Learned estimates of DFT results for materials that may not exist.

lanthanum rhenium oxide (La2Re2O7) (Fd-3m, #227) was studied in ML-DFT-HSE06, where its estimated energy band gap equals 2.3 eV. a film of PtGe2 on InGaAs2(110) was studied in ML-DFT-r2SCAN, where its interfacial energy per unit area (γ_int) equals 0.6 J m-2.